These calculated values have been blurred a little, so none is exact

zinc monoxide (ZnO), defect pair of substitutional fluorine on the oxygen site and substitutional silver on the zinc site
functional: approximate hybrid DFT (HSE06)
(+/0) level relative to the valence band maximum: 0.75 eV

monoclinic HfO2 [P21/c], C on O's site next to W on Hf's site
functional: approximate hybrid DFT (HSE06)
remark: C_O–W_Hf can rearrange into a lower defect
(2+/0) level relative to the valence band maximum: 2.38 eV

zinc blende SiGe, silicon–germanium divacancy, ordered mixed crystal
functional: approximate hybrid DFT (HSE06)
remark: v_Ge–v_Si(0) can rearrange into a lower defect; v_Ge–v_Si can rearrange into a lower defect
(0/−) level relative to the valence band maximum: 0.27 eV

germanium (Ge), defect pair of substitutional phosphorus and substitutional arsenic
functional: approximate hybrid DFT (HSE06)
(2+/+) level relative to the valence band maximum: 1.03 eV

elemental silicon (Si), defect pair of a silicon interstitial and substitutional aluminum
functional: approximate hybrid DFT (HSE06)
remark: Al_Si–Si_i(+2) has rearranged away from the named sites; Al_Si–Si_i(+1) has rearranged away from the named sites
(2+/+) level relative to the valence band maximum: 0.31 eV

cubic diamond (carbon), germanium-vacancy complex
functional: approximate hybrid DFT (HSE06)
(0/−) level relative to the valence band maximum: 1.88 eV

cubic ceric oxide, substitutional scandium on the cerium site
functional: approximate hybrid DFT (HSE06)
remark: the host may rearrange around Sc_Ce(+1)
(+/−) level relative to the valence band maximum: 0.93 eV

hafnium zirconate (HfZrO4) [No. 7], defect pair of substitutional silicon on the hafnium site and substitutional aluminum on the hafnium site, ordered mixed crystal
functional: approximate hybrid DFT (HSE06)
remark: the host may rearrange around Al_Hf–Si_Hf(+1)
(+/0) level relative to the valence band maximum: 0.73 eV

bixbyite diindium trioxide [No. 206], substitutional carbon on the oxygen site
functional: approximate hybrid DFT (HSE06)
remark: the host may rearrange around C_O(+4)
(4+/2+) level relative to the valence band maximum: 1.97 eV

α-aluminum(III) oxide, defect pair of substitutional fluorine on the oxygen site and substitutional carbon on the oxygen site
functional: approximate hybrid DFT (HSE06)
remark: C_O–F_O(-1) has rearranged away from the named sites
(0/−) level relative to the valence band maximum: 4.4 eV

beta-gallium sesquioxide [No. 12], defect pair of substitutional nitrogen on the oxygen site and substitutional nitrogen on the oxygen site
functional: approximate hybrid DFT (HSE06)
(0/2−) level relative to the valence band maximum: 3.89 eV

aluminium nitride (AlN), defect pair of substitutional zirconium on the aluminum site and substitutional beryllium on the aluminum site
functional: approximate hybrid DFT (HSE06)
(+/0) level relative to the valence band maximum: 0.16 eV

MgO [Fm-3m], Li on Mg's site next to interstitial H
functional: approximate hybrid DFT (HSE06)
(0/2−) level relative to the valence band maximum: 5.63 eV

beta-trisilicon tetranitride, defect pair of a hydrogen interstitial and substitutional carbon on the silicon site
functional: approximate hybrid DFT (HSE06)
(+/−) level relative to the valence band maximum: 3.02 eV

hexagonal lanthanum sesquioxide [No. 164], oxygen divacancy
functional: approximate hybrid DFT (HSE06)
(2−/3−) level relative to the valence band maximum: 5.67 eV

gallium mononitride (GaN), defect pair of substitutional calcium on the gallium site and substitutional aluminum on the gallium site
functional: approximate hybrid DFT (HSE06)
(+/0) level relative to the valence band maximum: -0.2 eV

monoclinic zirconium(IV) oxide [No. 14], defect pair of substitutional fluorine on the oxygen site and substitutional chlorine on the oxygen site
functional: approximate hybrid DFT (HSE06)
(2+/+) level relative to the valence band maximum: 4.44 eV

anatase (titanium(IV) oxide), defect pair of substitutional nitrogen on the oxygen site and substitutional nitrogen on the oxygen site
functional: approximate hybrid DFT (HSE06)
remark: a level of N_O–N_O may be missing
(2+/2−) level relative to the valence band maximum: 2.49 eV

4H-SiC [P63mc], B on C's site next to Mg on Si's site
functional: approximate hybrid DFT (HSE06)
remark: B_C–Mg_Si can rearrange into a lower defect
(−/2−) level relative to the valence band maximum: 1.53 eV

rutile tin(IV) oxide, defect pair of substitutional nitrogen on the oxygen site and substitutional aluminum on the tin site
functional: approximate hybrid DFT (HSE06)
remark: Al_Sn–N_O(+3) has rearranged away from the named sites
(4+/3+) level relative to the valence band maximum: 1.03 eV

InGaZnO4 [P2/m], Li on Zn's site next to N on O's site, an ordered alloy
functional: approximate hybrid DFT (HSE06)
(−/2−) level relative to the valence band maximum: 2.69 eV

alpha-quartz silicon(IV) oxide, defect pair of a fluorine interstitial and substitutional hafnium on the silicon site
functional: approximate hybrid DFT (HSE06)
remark: Hf_Si–F_i(+1) can rearrange into a lower defect; the host may rearrange around Hf_Si–F_i(0); Hf_Si–F_i can rearrange into a lower defect; the host may rearrange around Hf_Si–F_i(+1)
(+/0) level relative to the valence band maximum: 0.42 eV

red copper oxide (Cu2O) [No. 224], defect pair of substitutional chlorine on the oxygen site and substitutional chlorine on the oxygen site
functional: approximate hybrid DFT (HSE06)
(2+/+) level relative to the valence band maximum: 0.55 eV

2H-tungsten(IV) selenide, defect pair of a hydrogen interstitial and the tungsten vacancy
functional: approximate hybrid DFT (HSE06)
(+/0) level relative to the valence band maximum: -0.27 eV

gallium monoarsenide (GaAs), defect pair of gallium on the arsenic site and substitutional carbon on the arsenic site
functional: approximate hybrid DFT (HSE06)
(−/2−) level relative to the valence band maximum: 1.13 eV

2H-moly disulfide [No. 194], sulfur vacancy
functional: approximate hybrid DFT (HSE06)
(−/2−) level relative to the valence band maximum: 0.98 eV